Rough figures, taken from calculations and perturbed at random

With approximate HSE06, we obtain for the nearest-neighbour configuration of F on the O sublattice and one O atom in an interstitial position in hexagonal La2O3 (P-3m1) (remark: the host may rearrange around F_O–O_i(+1)) a binding energy associated with F_O(+1) + O_i(0) → F_O–O_i(+1) of -0.2 eV. With approximate HSE06, we obtain for a complex of C on the O site and a Ge atom occupying a Zr site in monoclinic ZrO2 (P21/c) a binding energy (positive if they attract) (C_O(+2) + Ge_Zr(0) → C_O–Ge_Zr(+2)) of 2.76 eV. Calculations on F on O's site next to Zn on Ga's site in β-Ga2O3 with approximate HSE06 yield a binding energy (positive if they attract) (F_O(+1) + Zn_Ga(-1) → F_O–Zn_Ga(0)) of 1.09 eV. Calculations on the N_O substitutional defect with Al occupying one Zr site as its nearest neighbour in HfZrO4 (Pc) (an ordered alloy) with approximate HSE06 yield a binding energy associated with Al_Zr(-1) + N_O(+4) → Al_Zr–N_O(+3) of 2.7 eV. With approximate HSE06, we obtain for O in place of one N atom paired with Sc in place of one Al atom in wurtzite AlN a binding energy (positive if they attract) (O_N(0) + Sc_Al(0) → O_N–Sc_Al(0)) of 0.42 eV. With approximate HSE06, we obtain for a complex of Zr at a site normally held by Si and an extra Cu atom between lattice sites at nearest-neighbour separation in α-quartz SiO2 (P3221) a binding energy (positive if they attract) (Zr_Si(0) + Cu_i(+2) → Zr_Si–Cu_i(+2)) of 0.42 eV. With approximate HSE06, we obtain for C replacing a Si atom paired with an extra, interstitial H atom in 4H-SiC a binding energy (Fermi level at mid-gap) of 1.35 eV.